A fitted model's guesses for possibly hypothetical materials:

[ML-r²SCAN+rVV10 with HSE06 band edges] monolayer PbI2 contacted by CuZn(110) (remark: this method failed a lab check): electron Schottky barrier = 0.3 eV